Q: What does ML-r²SCAN+rVV10 with HSE06 band edges give for Nd₂O₂S(011̄1) [P3̄m1]/Sr₄As₂O(101) [I4/mmm], coincidence cell 2 (remark: 4f levels left out)?
A: The valence offset (film less substrate) is -2.2 eV.

Q: What does ML-r²SCAN+rVV10 with HSE06 band edges give for MgO(100) [Fm3̄m]/LaNbO₄(110) [C2/c], coincidence cell 2?
A: The valence offset (film less substrate) is 0.2 eV.

Q: What does ML-r²SCAN+rVV10 with HSE06 band edges give for R-3m NaRhO2(0001) on I-42d CuBSe2(110), fit 2?
A: The valence offset (film less substrate) is 0.4 eV.

Task: estimate the ML-r²SCAN+rVV10 with HSE06 band edges result for RbLuO₂(0001) [R3̄m]/BaMg₂As₂(0001) [P3̄m1].
Answer: valence offset (film less substrate) 0.8 eV

Task: estimate the ML-r²SCAN+rVV10 with HSE06 band edges result for Cc Ga2Se3(010) on F-43m AlSb(110).
Answer: valence offset (film less substrate) -0.8 eV

Task: estimate the ML-r²SCAN+rVV10 with HSE06 band edges result for BaAgSb(0001) [P6₃/mmc]/SiC₂N₄(110) [Pn3̄m], coincidence cell 2.
Answer: valence offset (film less substrate) 3.3 eV

Task: estimate the ML-r²SCAN+rVV10 with HSE06 band edges result for ZnFe₂O₄(100) [Fd3̄m]/CaSO₄(010) [Cmcm], coincidence cell 2.
Answer: valence offset (film less substrate) 1.0 eV

Q: What does ML-r²SCAN+rVV10 with HSE06 band edges give for Fm-3m GeTe(100) on P63mc CdSe(10-10)?
A: The valence offset (film less substrate) is 1.5 eV.